Properties predicted by machine learning for real and hypothetical materials.

formula & symmetry & system & theory & remark & result \\
\hline
AgMg2GaS4 & P1 & Ag migration by the vacancy mechanism, charge: 1, path: the easiest & ML-HSE06 on a learned potential's paths & - & activation barrier for hopping 1.1 eV \\
a-Al2O3 covered by crystalline TcWN2, with 4.5 interfacial O atoms per nm² & - & - & ML-r2SCAN & a learned potential made the glass; this method failed a lab check & effective workfunction Φ_eff 5.2 eV \\
La2Bi2Cu2MnO10 & #14 & - & ML-HSE06, on the structure from r2SCAN+U & - & ε_∞ 5.9 \\
a-ZrO2 covered by largely disordered W3La & - & - & ML-r2SCAN & a learned potential made the glass; this method failed a lab check & effective workfunction Φ_eff 3.6 eV \\
amorphous Si49Se12Te39 & - & - & ML-r2SCAN & a learned potential made the glass & static k value 11 \\
Zr16.5Ta9.2Hf6O68.2 glass & - & - & ML-r2SCAN & a learned potential made the glass & static k value 22 \\
SnSiO4 & Cmmm & Cl on O's site, in the growth that favours it most & ML-r2SCAN with HSE06 band edges & further charges may be stable & formation energy with the Fermi level at midgap 2.6 eV \\
Cr3NiSi4 & R3 & - & ML-r2SCAN & - & formation enthalpy -0.2 eV atom⁻¹ \\
NdCuO2 & #166 & neutral O vacancy (VO), O-rich conditions & ML-r2SCAN & - & ΔE_f 5.4 eV \\
Ca2BC & #12 & (001)-oriented surface & ML-r2SCAN & - & surface energy per unit area 0.5 J m-2 \\
Mn4CoRu & #10 & - & ML-r2SCAN & - & plasma frequency 2.8 eV \\
Mn3(IO4)2 & #14 & (100)-oriented surface & ML-r2SCAN & - & valence band maximum below the vacuum level 5.0 eV \\
W12Ti9.2La8Hf1.5O69.3 glass & - & - & ML-r2SCAN with HSE06's shift & a learned potential made the glass; this method failed a lab check & predicted Tauc optical gap 4.2 eV \\
KGeAsS5 & #55 & T = 300 K & ML-r2SCAN+rVV10 & - & k_L (no isotope scattering) 0.5 W/m·K \\
amorphous Ta86Zr9Ba5 oxide & - & - & ML-r2SCAN+rVV10 & a learned potential made the glass & ρ 7.3 g/cm^3 \\
MgRh2Si & #225 & (331)-oriented surface & ML-r2SCAN+rVV10 & - & surface energy per unit area 1.9 J m-2 \\
Rb5CsI6 & C2/m & - & ML-r2SCAN+rVV10 & - & hole effective mass m_h* 3.1 mₑ \\
NaSmCu2P2 & #164 & (10-11)-oriented surface & ML-RPBE & - & ΔE_H (RPBE) 0.0 eV \\
AgInS2 & I-42d & Ag vacancy & ML-HSE06 & further charges may be stable & (0/−1) acceptor level above the valence band 0.1 eV \\
Na2HgSiO4 & #7 & - & ML-r2SCAN+rVV10 & - & predicted band gap E_g 2.0 eV \\
WZn11As24 & #21 & - & ML-HSE06 & - & predicted band gap E_g 0.7 eV \\
Sc3SBr7 & #156 & neutral S vacancy (VS), S-rich conditions & ML-r2SCAN+rVV10 & - & ΔE_f 4.5 eV \\
Mg3WN4 & #121 & - & ML-r2SCAN & - & bulk modulus B_0 136 GPa \\
Zr3O4N2H2 & #121 & - & ML-r2SCAN+rVV10 & - & bulk modulus B_0 109 GPa \\
Cu13Si2Ge2Pt13 & #7 & (010)-oriented surface & ML-r2SCAN & - & work function φ 5.1 eV \\
V3Pt on ZnSe(001) & - & - & ML-r2SCAN & - & interface energy per unit area 1.2 J m-2 \\
Sc6Ge2Te3Pd24W4 & #38 & (010)-oriented surface & an ML model of the study of adsorption in HSE06+D4 (starting from r2SCAN's structures) & - & carbon adsorption energy E_ads at the HSE06-D4 level 4.0 eV \\
Si1−xGex (x = 0.875)/MgS interface, strained to Si (110) & - & - & ML-HSE06 + SOC & this method failed a lab check & E_v(Si0.125Ge0.875) - E_v(MgS) 2.5 eV \\
TiN(001)/Sr-terminated cubic perovskite-structured SrMoO3(001) interface & - & - & ML-r2SCAN+rVV10 & this method failed a lab check & ideal work of separation (W_sep) 0.9 J m-2 \\
yttrium(III) carbonate & #199 & - & ML-HSE06 & - & ε_∞ 2.6 \\
NiB4N4 & #25 & (010)-oriented surface & ML-r2SCAN & - & surface energy per unit area 0.7 J m-2 \\
vanadium & #223 & dilute limit of Si doping & ML-r2SCAN & - & dissolution energy from the elemental solute -1.7 eV \\